Neural-network predictions for materials that may not exist:

We ran ML-r2SCAN on Cr3In3Nb15V13 (#12) and found that its average sound velocity is 2.73 km s⁻¹. When CaNiIn (P-62m) is calculated with ML-r2SCAN, the average sound velocity is 2.38 km s⁻¹. When Co4MnTe8 (#12) is calculated with ML-r2SCAN, the average sound velocity is 2.20 km s⁻¹. We ran ML-r2SCAN on CuGe2Mn2 (#51) and found that its average sound velocity is 3.25 km s⁻¹. We ran ML-r2SCAN on HoIr4Pd (F-43m) and found that its average sound velocity is 2.63 km s⁻¹. When AsFe2O24Si6V3 (#1) is calculated with ML-r²SCAN+U, the average sound velocity is 4.21 km s⁻¹. When ScCoSi (Pnma) is calculated with ML-r2SCAN, the average sound velocity is 4.59 km s⁻¹. We ran ML-r2SCAN on ErF6Ru (#148) and found that its average sound velocity is 2.09 km s⁻¹. We ran ML-r2SCAN on FeNi4Si3Y2 (#115) and found that its average sound velocity is 3.57 km s⁻¹. We ran ML-r2SCAN on AsHo4MgPd8Zn2 (#38) and found that its average sound velocity is 2.19 km s⁻¹. We ran ML-r2SCAN on Sb6Ni2Mn (Immm) and found that its average sound velocity is 2.43 km s⁻¹. We ran ML-r2SCAN on Au12Mo3Pd3Sc3Ta (#12) and found that its average sound velocity is 2.13 km s⁻¹. We ran ML-r2SCAN on Ho2O2Se (P-3m1) and found that its average sound velocity is 3.20 km s⁻¹. We ran ML-r2SCAN on Sr2PdF6 (Cmce) and found that its average sound velocity is 2.74 km s⁻¹. When Ca2Mg6In6Pd (P4/nmm) is calculated with ML-r2SCAN, the average sound velocity is 2.23 km s⁻¹. When O24Sn11V (#1) is calculated with ML-r²SCAN+U, the average sound velocity is 4.19 km s⁻¹. We ran ML-r2SCAN on Ra3Mg6Ta6TiAg6O29 (C2/c) and found that its average sound velocity is 3.20 km s⁻¹. When CN10Nb2OSr9 (#2) is calculated with ML-r2SCAN, the average sound velocity is 3.19 km s⁻¹. When Yb2O2Se (ytterbium oxyselenide) (#164) is calculated with ML-r2SCAN, the average sound velocity is 2.83 km s⁻¹. We ran ML-r2SCAN on ordered Hf0.2Zr1.8AlPd (#8) and found that its average sound velocity is 2.94 km s⁻¹. We ran ML-r2SCAN on Mg8TeS7 (F-43m) and found that its average sound velocity is 3.32 km s⁻¹. When FeMnRu3S (#139) is calculated with ML-r2SCAN, the average sound velocity is 3.54 km s⁻¹. We ran ML-r2SCAN on Fe6La2Ni11Sn4 (#200) and found that its average sound velocity is 2.68 km s⁻¹. We ran ML-r²SCAN+rVV10 on ScSeCl (P3m1) and found that its average sound velocity is 2.45 km s⁻¹. When BaRh5Sb3 (#63) is calculated with ML-r2SCAN, the average sound velocity is 2.52 km s⁻¹. When AgAuSe (#12) is calculated with ML-r2SCAN, the average sound velocity is 1.27 km s⁻¹. When BaIn5Y4 (#71) is calculated with ML-r2SCAN, the average sound velocity is 2.05 km s⁻¹. When LaMg2AuIn (I4mm) is calculated with ML-r2SCAN, the average sound velocity is 1.98 km s⁻¹. When Y2PtGeGa4 (Amm2) is calculated with ML-r2SCAN, the average sound velocity is 2.87 km s⁻¹. When BaCu2GaTe4 (#121) is calculated with ML-r2SCAN, the average sound velocity is 1.89 km s⁻¹. We ran ML-r2SCAN on Ag2Mg2Sn3 (#12) and found that its average sound velocity is 1.62 km s⁻¹. When DyGeSc (#129) is calculated with ML-r2SCAN, the average sound velocity is 3.12 km s⁻¹.